| crystal | space group | system | method | remark | result |
|---|---|---|---|---|---|
| Mo$_2$Ga$_2$Si | P6$_3$/mmc, No. 194 | (0001) facet | an ML model of the study of adsorption in HSE06 (starting from r2SCAN's structures) | - | O adsorption energy (HSE06) -0.42 eV |
| glassy P–Sr–O–N (22.4 at.% P, 18.3 at.% Sr, 29.7 at.% O and 29.7 at.% N) | - | - | ML-r2SCAN with HSE06's shift | a learned potential made the glass; this method failed a lab check | estimated E$_g$ (Tauc) 4.74 eV |